Estimated by a model fitted to DFT

## elemental silicon-I, complex formed by Sn at a substitutional site and a Fe interstitial
ML-estimated hybrid DFT (HSE06) results
pair binding energy (positive means attraction) for Sn_Si (q = 0) + Fe_i (q = 0) → (Sn_Si-Fe_i) (q = 0): -0.01 eV

## HfZrO4 [Pc], P on Hf's site next to interstitial Co, an ordered alloy
ML-estimated hybrid DFT (HSE06) results
pair binding energy (positive means attraction) for P_Hf (q = -3) + Co_i (q = -1) → (P_Hf-Co_i) (q = -4): 1.32 eV